Predictions of a model fitted to DFT for known or invented materials.

We ran ML-r2SCAN+U on monoclinic LiV₂(PO₄)₃ (C2) and found that its bulk modulus is 113 GPa.
When orthorhombic praseodymium cobaltate (Pnma) is calculated with ML-r2SCAN+U, the bulk modulus is 190 GPa.
When orthorhombic Sr₂In₂O₅ (Ima2) is calculated with ML-r2SCAN meta-GGA, the bulk modulus is 110 GPa.
When monoclinic SrYNaTeS₂ (C2) is calculated with ML-r2SCAN+rVV10, the bulk modulus is 45 GPa.
We ran ML-r2SCAN meta-GGA on tetragonal calcium titanium trioxide (I4/mcm) and found that its bulk modulus is 196 GPa.
When orthorhombic Y₂MgNiCu₂Al₃ (Amm2) is calculated with ML-r2SCAN meta-GGA, the bulk modulus is 91 GPa.
When hexagonal Ca₃MgN (P6₃/mmc) is calculated with ML-r2SCAN+rVV10, the bulk modulus is 35 GPa.
We ran ML-r2SCAN+rVV10 on orthorhombic CsCu₂TaSe₄ (Ama2) and found that its bulk modulus is 22 GPa.
We ran ML-r2SCAN meta-GGA on cubic La₆Zn₈Ni₇ (Fm3̄m) and found that its bulk modulus is 79 GPa.
We ran ML-r2SCAN meta-GGA on orthorhombic Mg₈Pd₂Pt (Immm) and found that its bulk modulus is 70 GPa.
We ran ML-r2SCAN+U on tetragonal MgAlRhO₄ (I4mm) and found that its bulk modulus is 201 GPa.
When orthorhombic Sc₂MoN₄ (Cmcm) is calculated with ML-r2SCAN meta-GGA, the bulk modulus is 190 GPa.
We ran ML-r2SCAN+rVV10 on tetragonal Ra₅OSe₄ (I4) and found that its bulk modulus is 38 GPa.
We ran ML-r2SCAN meta-GGA on Y3Mg2Au4 (C2/m) and found that its bulk modulus is 77 GPa.
When Sc6Ge2Sb (C2/m) is calculated with ML-r2SCAN meta-GGA, the bulk modulus is 78 GPa.
We ran ML-r2SCAN meta-GGA on tetragonal CeNi₂Si₂ (I4/mmm) and found that its bulk modulus is 132 GPa.
When monoclinic rubidium vanadyl phosphate (P2₁/c) is calculated with ML-r2SCAN+U, the bulk modulus is 43 GPa.
We ran ML-r2SCAN meta-GGA on LaSc5Ru6 (Immm) and found that its bulk modulus is 137 GPa.
When Ca4Pd (Fdd2) is calculated with ML-r2SCAN meta-GGA, the bulk modulus is 22 GPa.
We ran ML-r2SCAN+rVV10 on monoclinic Au₃In₂As₂ (C2/m) and found that its bulk modulus is 72 GPa.
We ran ML-r2SCAN meta-GGA on tetragonal Hf₃Ga₂Au (P4/mmm) and found that its bulk modulus is 134 GPa.
We ran ML-r2SCAN meta-GGA on cubic Zn₂Ta₂O₇ (Fd3̄m) and found that its bulk modulus is 193 GPa.
When hexagonal AgGaSnSe₄ (P6₃) is calculated with ML-r2SCAN+rVV10, the bulk modulus is 32 GPa.
When monoclinic CoRhAs₆ (C2/m) is calculated with ML-r2SCAN meta-GGA, the bulk modulus is 123 GPa.
We ran ML-r2SCAN meta-GGA on trigonal Ti₂SeS₃ (P3̄m1) and found that its bulk modulus is 29 GPa.
We ran ML-r2SCAN meta-GGA on orthorhombic YHfIn (Amm2) and found that its bulk modulus is 75 GPa.
We ran ML-r2SCAN meta-GGA on hexagonal YAg₂Au₃ (P6/mmm) and found that its bulk modulus is 112 GPa.
We ran ML-r2SCAN meta-GGA on orthorhombic Mg₂In₆Cu₃Rh₄ (Amm2) and found that its bulk modulus is 113 GPa.
We ran ML-r2SCAN meta-GGA on hexagonal Zr₅Mn₁₈Co₉Re₁₂Mo₄ (P6₃/m) and found that its bulk modulus is 172 GPa.
We ran ML-r2SCAN meta-GGA on tetragonal Ru₅AlGe (P4/mmm) and found that its bulk modulus is 234 GPa.
We ran ML-r2SCAN meta-GGA on orthorhombic Ac₃GaS₆ (Cmc2₁) and found that its bulk modulus is 57 GPa.
We ran ML-r2SCAN meta-GGA on W5Mn4Rh (P4/mmm) and found that its bulk modulus is 233 GPa.